crystal	symmetry	case	theory	remark	result
amorphous Sn25Se55S20	-	-	ML-r2SCAN+rVV10	a learned potential made the glass	formation energy per atom -0.20 eV per atom
a-(Al₂O₃)₀.₃₉₉(SiO₂)₀.₄₀₆(ZrO₂)₀.₁₉₆	-	-	ML-r2SCAN+rVV10	a learned potential made the glass	formation energy per atom -3.18 eV per atom
Fe7Si2O12	C2/c	-	ML-r2SCAN+U	-	predicted energy band gap 0.95 eV
AlRu/a-Al₂O₃	-	-	ML-r2SCAN meta-GGA	a learned potential made the glass	work of separation with slabs frozen at the interface geometry 1.95 J/m²
KLu₂CuS₄	Cmcm	-	ML-HSE06 hybrid DFT	-	predicted energy band gap 1.97 eV
P63/mmc Ti(10-11) on Pm-3m Ti3InN(110)	-	-	ML-r2SCAN+rVV10	this method failed a lab check	work of separation (WoS) 4.29 J/m²
Cu₂CdGeSe₂S₂	Fmm2	Co_{Cd}	ML-r2SCAN with HSE06 band edges	further charges may be stable	donor level (+1/0) above Ev 0.06 eV
ordered Mg₀.₅Hg₀.₂₅Zn₀.₂₅Se	I4̄2m	neutral v_{Se}, Se-rich	ML-r2SCAN+rVV10	-	E_f 2.61 eV